Learned estimates of DFT results for known or invented materials

Compound, Space group, Theory, Predicted bandgap [eV]
Ca5As2Te2, Cmce, ML-r2SCAN+rVV10, 1.51